Estimated by a model fitted to DFT

Crystal, Space group, Case, Method, E_bind (energy released on pairing) for Bi_C⁺ + Ga_Si⁻ → (Bi_C-Ga_Si)⁰ [eV]
4H-SiC, P6₃mc, bismuth atom occupying a carbon lattice site paired with a gallium atom occupying a silicon lattice site, ML-HSE06, 0.69